Machine-learning estimates, not calculations

{"compound": "Al2O3", "space_group": "C2/m", "system": "Re migration by the interstitial mechanism, θ-phase, charge 0", "method": "estimated r2SCAN", "migration barrier [eV]": 0.55}
{"compound": "cuprite Cu₂O", "system": "diffusion of interstitial Lu, +3 charge state", "method": "ML-r2SCAN", "migration barrier [eV]": 0.77}